Learned estimates of DFT results for known or invented materials

Within ML-r2SCAN, AuNi6Os2 [C2/m, #12] is found to have a ħω_p of 3.34 eV.